A fitted model's guesses for materials that may not exist:

ML-GGA-PBEsol gives Ca2MgRh2 in P63mc an estimated E_g of 0.00 eV.